Rough figures, taken from calculations and perturbed at random

Si2N2O (Cmc21), P on Si's site next to P on Si's site by approximate HSE06 (remark: some electrons of P_Si–P_Si(-4) may be the host's own; P_Si–P_Si(-4) may not be converged; some electrons of P_Si(-3) may be the host's own) => E_bind (positive = bound) for (P_Si–P_Si)′′′′ from P_Si′′′ + P_Si′ -0.23 eV